Learned estimates of DFT results (not first-principles results)

We ran ML-r2SCAN with HSE06 band edges on N on O's site in Sr2CuO2Br (space group R-3m) (in the growth that favours it most) (remark: further charges may be stable) and found that its formation energy (EF = Eg/2) is 3.7 eV.

We ran ML-r2SCAN with HSE06 band edges on P_Se in Cu₂Se₃Ti (space group C2/m, monoclinic) (optimal growth conditions for forming the defect) (remark: further charges may be stable) and found that its formation energy (EF = Eg/2) is 0.7 eV.

When Mg_Cu in Cu₂Ga₂HgS₅ (space group Cm, monoclinic) (optimal growth conditions for forming the defect) is calculated with ML-r2SCAN with HSE06 band edges (remark: further charges may be stable), the formation energy (EF = Eg/2) is 0.4 eV.

We ran ML-r2SCAN+rVV10 with HSE06 band edges on Hᵢ in MgSe₄Y₂ (space group Fd3̄m, cubic) (optimal growth conditions for forming the defect) (remark: further charges may be stable) and found that its formation energy (EF = Eg/2) is 1.5 eV.